ML estimates for materials that may not exist (not simulated directly):

Calculations on CuPd (110) on a TaN-terminated TaN (11−21) (ε-TaN structure) substrate with ML-r2SCAN+rVV10 yield a spacing of 2.04 Å.

Calculations on La8Cd2Mn4Sc2Sb2O21 (P1) with ML-r2SCAN+U yield a lead of parallel spins over the best other order of -47 meV per magnetic atom.

With ML-r²SCAN, we obtain for CaAuAgN (P4/nmm) a density of 8.60 g/cm³.

With ML-r²SCAN, we obtain for Zr2W2Rh (I4/mmm) an interband ε2 (1 eV) of 44.7.